Machine-learning estimates, not calculations

Be(0001) deposited on Mo3B2(100) by ML-predicted r²SCAN+rVV10 → work of separation per unit area 4.04 J m-2